## LaMg$_3$ScRu$_2$N$_2$ [#44]
ML-r²SCAN results
bulk modulus B$_0$: 112 GPa

## InGa$_7$O$_{12}$ [#2], H$_\text{i}$
ML-DD-RSH-CAM results
remark: further charges may be stable
(+/0) defect level above the top of the valence band: 5.39 eV

## GaGeSiP [#9]
ML-r²SCAN+rVV10 results
remark: without LO-TO splitting
top zone-centre optical mode: 459 1/cm

## CuTe$_4$Pd$_3$O$_{12}$ [#14]
ML-r²SCAN results
static relative permittivity: 11.0